Machine-learning estimates, not calculations

compound & space group & case & method & remark & result \\
\hline
hexagonal La2O3 & - & complex of the Ni_i defect and As on the La sublattice at nearest-neighbour separation & surrogate HSE06 & shallow levels aren't counted & -2/-4 transition level relative to the CBM (downward) 0.91 eV \\
In2O3 & - & P interstitial with charge +1, bixbyite & estimated HSE06 & - & long-range migration barrier 1.58 eV \\
α-quartz SiO2 & - & complex of an arsenic atom occupying an oxygen site and magnesium substituting for silicon & estimated HSE06 & - & charge-conserving binding energy for As_O(0) + Mg_Si(-1) → As_O–Mg_Si(-1) 3.33 eV \\
α-Al2O3 & - & zinc replacing an aluminum atom next to an oxygen atom at an interstitial site & estimated HSE06 & shallow levels aren't counted & transition level above valence band (-1/-3) 4.65 eV \\
alpha-Ge & - & one Si atom in place of a host Ge atom directly beside an extra Na atom between lattice sites & ML-HSE06 & - & stabilization energy of the pair in Si_Ge(0) + Na_i(+1) → Si_Ge–Na_i(+1) -0.01 eV \\
rock-salt MgO & - & Y on Mg's site next to interstitial Co & ML-predicted HSE06 & - & Fermi-level-dependent binding energy at the valence band's top -1.47 eV \\
beta-Si3N4 & P63/m & Hf on Si's site next to Sn on Si's site & estimated HSE06 & - & neutral-state association energy -0.1 eV \\
monoclinic ZrO2 & - & first-neighbour pair formed by B on the Zr sublattice and one Fe atom in place of a host Zr atom & ML-HSE06 & - & binding energy (positive if they attract) (B_Zr(+1) + Fe_Zr(+1) → B_Zr–Fe_Zr(+2)) 0.43 eV \\
bixbyite Y2O3 & - & P atom at an interstitial site [-1] & estimated r2SCAN & - & hopping barrier for long-range diffusion 1.43 eV \\
rutile SnO2 & P42/mnm & complex of chlorine replacing an oxygen atom and silicon substituting for oxygen & surrogate HSE06 & - & neutral binding energy 1.2 eV \\
Si2N2O & Cmc21 & interstitial Ta atoms in charge state +1, orthorhombic & ML-estimated r2SCAN & - & hopping barrier for long-range diffusion 0.9 eV \\
zinc-blende GaAs & - & nearest-neighbor pair of a vacancy on the gallium site and substitutional strontium on the gallium sublattice & ML-HSE06 & - & binding energy (positive if they attract) (Sr_Ga(-1) + v_Ga(-1) → Sr_Ga–v_Ga(-2)) 0.68 eV \\
wurtzite GaN & - & vacant nitrogen site beside niobium in place of one gallium atom & ML-HSE06 & shallow levels aren't counted & ε(+2/+1) above the valence band maximum 1.63 eV \\
4H-SiC & P63mc & Ga_C-H_Si pair & ML-predicted HSE06 & shallow levels aren't counted & energy of the +2/+1 transition above the valence band top 0.13 eV \\
bulk hexagonal BN & - & substitutional Be on the B site next to In substituting for B & estimated HSE06 & - & pair binding energy for a Fermi level at mid-gap 0.07 eV \\
cubic GaP & - & Si_Ga-Zr_Ga pair & estimated HSE06 & shallow levels aren't counted & ε(+2/+1) measured down from the conduction band edge 0.78 eV \\
rhombohedral LaAlO3 & R-3c & Sr occupying one La site as a nearest neighbour of the Ga_O substitutional defect & ML-predicted HSE06 & - & binding energy with the Fermi level at the valence band's top 0.69 eV \\
β-Ga2O3 & - & 1NN complex of Si occupying one Ga site with Y substituting for Ga & ML-predicted HSE06 & - & energy released by the reaction Si_Ga(+1) + Y_Ga(0) → Si_Ga–Y_Ga(+1) 0.1 eV \\
quartz-type GeO2 & - & diffusing Co interstitials [0] & estimated r2SCAN & - & hopping barrier for long-range diffusion 0.35 eV \\
ordered zinc-blende SiGe & - & interstitial vanadium diffusion, 2+ charge state & ML-estimated r²SCAN & - & migration barrier 1.5 eV \\
monoclinic HfO2 & - & single Hf interstitial as a nearest neighbour of Na at an interstitial site & surrogate HSE06 & - & binding energy with the Fermi level at the host's own trapped hole's level -0.6 eV \\
wurtzite AlN & - & nearest-neighbour pair of a single Be atom replacing Al and Fe occupying one Al site & estimated HSE06 & shallow levels aren't counted & (+1/0) level measured from the valence band maximum 0.27 eV \\
bixbyite Sc2O3 & - & Mg on Sc's site next to interstitial Cu & ML-estimated HSE06 & - & pair binding energy at total charge 0 0.6 eV \\
HfSiO4 & I41/amd & Be in place of one Si atom next to the Hf vacancy & ML-HSE06 & - & pair binding energy at total charge -6 -2.21 eV \\